formula & space group & method & root-mean-square Fermi velocity [×10⁵ m/s] \\
\hline
Sr$_{3}$MgAu$_{2}$ & Immm & ML-r²SCAN & 4.65 \\
Ca$_{7}$Y$_{14}$Cu$_{2}$Se$_{22}$S & Pmm2 & ML-r²SCAN+rVV10 & 5.53 \\
AgRh$_{4}$Zn$_{7}$ & P$\bar{1}$ & ML-r²SCAN & 5.67 \\
La$_{8}$Zn$_{3}$Co$_{18}$AgB$_{4}$Pd$_{6}$ & P4/mmm & ML-r²SCAN & 2.40 \\
ScHf$_{5}$Al$_{3}$ & P$\bar{6}$m2 & ML-r²SCAN & 3.31 \\
Ti6IrGa5 & Immm & ML-r²SCAN & 2.31 \\
Y$_{12}$Li$_{6}$Sn & Im$\bar{3}$ & ML-r²SCAN & 1.54 \\
ordered Zr$_{0.8}$Ti$_{0.2}$C & R$\bar{3}$m & ML-r²SCAN & 6.22 \\
Sc3Ag2Al & Cmmm & ML-r²SCAN & 3.92 \\
ordered Mg$_{0.5}$Zn$_{0.5}$Au$_{7}$ & P4/mmm & ML-r²SCAN & 11.2 \\
Cr$_{4}$InPt & P4/mcc & ML-r²SCAN & 2.64 \\
CaLaZr$_{4}$ & Imm2 & ML-r²SCAN & 2.58 \\